BaGe2Bi2 (Cmcm) by ML-r2SCAN+rVV10 => estimated band gap with spin-orbit coupling 0.00 eV
Sr9Ca2Sn14Bi (Cmcm) by ML-DFT-HSE06 => estimated band gap with spin-orbit coupling 0.00 eV
ScHf4Zr4 (I4/mmm) by ML-DFT-r2SCAN => estimated band gap with spin-orbit coupling 0.00 eV
Cu4TaAu5 (Pmmm) by ML-DFT-r2SCAN => estimated band gap with spin-orbit coupling 0.00 eV